Machine-learning estimates, not calculations

hexagonal La (0001) covered by hexagonal MnAs (10-11)
functional: ML-estimated r²SCAN+rVV10
work of separation W_sep: 2.7 J m-2

Fm-3m PtIn2(110) on P21/c La2SiO5(010)
functional: ML-estimated r²SCAN+rVV10
remark: this method failed a lab check: work of separation
work of separation W_sep: 0.8 J m-2

cubic Li (110) covered by tetragonal NbRu (111)
functional: ML-estimated r²SCAN+rVV10
work of separation W_sep: 2.8 J m-2

cubic ZrRh3 (111) covered by tetragonal TaO2 (110)
functional: ML-estimated r²SCAN+rVV10
work of separation W_sep: 2.3 J m-2

orthorhombic PtO2 (010) covered by rhombohedral RbTmS2 (10-14)
functional: ML-estimated r²SCAN+rVV10
work of separation W_sep: 1.5 J m-2

hexagonal Hf (10-10) covered by cubic Mo3Al2C (100)
functional: ML-estimated r²SCAN+rVV10
work of separation W_sep: 4.5 J m-2

cubic Cs (110) covered by cubic ThN (111)
functional: ML-estimated r²SCAN+rVV10
work of separation W_sep: 0.8 J m-2

cubic GaP (110) covered by cubic CaTe (100)
functional: ML-estimated r²SCAN+rVV10
work of separation W_sep: 0.3 J m-2

Pnma Pt3Ge2(001) on Pnma BiCuS2(001)
functional: ML-estimated r²SCAN+rVV10
remark: this method failed a lab check: work of separation
work of separation W_sep: 0.8 J m-2

tetragonal XeF2 (101) covered by cubic RbHgF3 (100)
functional: ML-estimated r²SCAN+rVV10
work of separation W_sep: 0.3 J m-2

tetragonal CuInS2 (101) covered by hexagonal YB2 (10-10)
functional: ML-estimated r²SCAN+rVV10
remark: this method failed a lab check: work of separation
work of separation W_sep: 2.3 J m-2

Pm-3m TbMg(111) on P4/mmm FePt(001)
functional: ML-estimated r²SCAN+rVV10
work of separation W_sep: 3.6 J m-2

cubic LaMg3 (110) covered by tetragonal Hf3Ge (110)
functional: ML-estimated r²SCAN+rVV10
work of separation W_sep: 2.6 J m-2

rhombohedral Ba2BiSbO6 (11-20) covered by hexagonal MoTe2 (0001)
functional: ML-estimated r²SCAN+rVV10
work of separation W_sep: 0.3 J m-2

cubic RuAl (110) covered by hexagonal TiSe (10-10)
functional: ML-estimated r²SCAN+rVV10
work of separation W_sep: 2.5 J m-2

P-3m1 Zr5Te6(10-11) on Pm-3m CoAl(110)
functional: ML-estimated r²SCAN+rVV10
work of separation W_sep: 1.3 J m-2

cubic Cs2GeF6 (110) covered by hexagonal NiAs (10-10)
functional: ML-estimated r²SCAN+rVV10
remark: this method failed a lab check: work of separation
work of separation W_sep: 0.2 J m-2

NiAl (110) coating on layered boron nitride-structured BN (0001)
functional: ML-estimated r²SCAN+rVV10
remark: this method failed its lab check
work of separation W_sep: 0.3 J m-2

tetragonal ThSiO4 (110) covered by orthorhombic Co2Si (001)
functional: ML-estimated r²SCAN+rVV10
remark: this method failed a lab check: work of separation
work of separation W_sep: 1.2 J m-2

cubic AlAs (111)A covered by rhombohedral Bi (0001)
functional: ML-estimated r²SCAN+rVV10
remark: this method failed a lab check: work of separation
work of separation W_sep: 0.6 J m-2

orthorhombic TlI (010) covered by monoclinic MgMoO4 (110)
functional: ML-estimated r²SCAN+rVV10
work of separation W_sep: 0.3 J m-2

cubic YNi2 (111) covered by tetragonal TaO2 (100)
functional: ML-estimated r²SCAN+rVV10
work of separation W_sep: 2.1 J m-2

tetragonal Ba2ZrS4 (110) covered by tetragonal GeO2 (110)
functional: ML-estimated r²SCAN+rVV10
work of separation W_sep: 1.1 J m-2

Pnnm FeAs2(010) on P42/nmc ZrO2(001)
functional: ML-estimated r²SCAN+rVV10
work of separation W_sep: 0.8 J m-2

orthorhombic TaB (010) covered by tetragonal Zr2Ni (211)
functional: ML-estimated r²SCAN+rVV10
work of separation W_sep: 4.7 J m-2

Cmcm NbB(001) on P63/mmc Mg(10-11)
functional: ML-estimated r²SCAN+rVV10
work of separation W_sep: 2.5 J m-2

rhombohedral ZnTiO3 (10-14) covered by cubic CdS (110)
functional: ML-estimated r²SCAN+rVV10
work of separation W_sep: 0.7 J m-2

cubic CdS (111)B covered by hexagonal CaAgP (10-10)
functional: ML-estimated r²SCAN+rVV10
work of separation W_sep: 1.4 J m-2

Im-3 IrAs3(100) on P4/nmm NdSF(001)
functional: ML-estimated r²SCAN+rVV10
work of separation W_sep: 0.7 J m-2

orthorhombic PdSi (011) covered by hexagonal NiSb (10-10)
functional: ML-estimated r²SCAN+rVV10
work of separation W_sep: 1.5 J m-2

Pnma Cr3C2(001) on I4/mcm AgAuF4(110)
functional: ML-estimated r²SCAN+rVV10
remark: this method failed a lab check: work of separation
work of separation W_sep: 3.1 J m-2

cubic Bi2Ru2O7 (111) covered by hexagonal YGa2 (11-20)
functional: ML-estimated r²SCAN+rVV10
work of separation W_sep: 2.8 J m-2